README: all listed values are machine-learned estimates of what the stated method would give and should not be cited as calculations or measurements. Some random noise has been added.

Estimated best-site segregation energy (interface minus semiconductor interior) for Zn on a host lattice site at the plane of contact between NbGe2 and Si(001) (remark: an idealized interface) (surrogate r2SCAN): about -1.8 eV.
At the surrogate HSE06 level, the neutral-state binding energy for BeO with an interstitial Cu atom sitting right next to a single Si atom replacing O is about 5.23 eV.
As for one N atom in an interstitial position at the boundary between Si(001) and a film of amorphous Si0.7Ge0.3O2 (remark: an idealized interface; a learned potential made the glass), the interface segregation energy (lowest-energy interface site minus semiconductor bulk site) with surrogate r2SCAN comes out at about -3.6 eV.
Estimated relaxed interfacial work of separation for the interface between Cr(110) and Ta2O5(111) (B-type pentoxide structure) containing Cl at 0.81 monolayer coverage (remark: this method failed a lab check: a work of adhesion's change between two substrates) (surrogate r2SCAN+rVV10): 0.4 J/m2.
Checked the surrogate r2SCAN relaxed work of separation (impurity left on the energetically preferred surface) for a layer of Rh(111) on a substrate of LiNbO3(11-20) (lithium niobate structure) with 4.1 B atoms per square nanometre sandwiched between them (remark: not checked against measurements) and got 1.4 J/m².
Turning to the Ta(110)/MoN(10-10) (δ-MoN structure) boundary decorated with 6.2 atoms/nm² of C (remark: this method has passed no lab check, and failed one on pairs that react), the surrogate r2SCAN+rVV10 film-substrate work of separation (including relaxation, with the impurity remaining on the surface where it is more stable) amounts to 2.8 J/m².
Turning to the CuAu(101)/FeB-type TiSi(210) junction incorporating 1.0e15 atoms/cm² of H (remark: this method has passed no lab check, and failed one on pairs that react), the surrogate r2SCAN+rVV10 relaxed adhesion energy (work per area to split the interface, minimized over which surface keeps the impurity) amounts to 1.8 J/m2.
Q: What is the surrogate r2SCAN segregation energy (final minus initial energy as the dopant leaves the semiconductor interior for the best interface site) for an interface between Pt and Si(110) containing Pd at an interstitial site (remark: an idealized interface)? A: -1.5 eV.
In the surrogate r2SCAN description of a substitutional P atom at the interface that Ge(110) forms with Na (remark: an idealized interface), the segregation energy (negative when the best interface site is more stable than a site inside the semiconductor) is about -1.3 eV.
For a defect pair in germanium with an interstitial Mo atom next to N occupying one Ge site, we find the surrogate HSE06 pair binding strength (energy by which the neutral pair lies below its separate neutral constituents) to be 3.1 eV.
At the surrogate HSE06 level, the defect-pair binding energy (all species neutral, positive for attraction) for an extra Ag atom between lattice sites and one Nb atom in an interstitial position in adjacent positions in the Ge (Fd-3m) lattice is 0.8 eV.
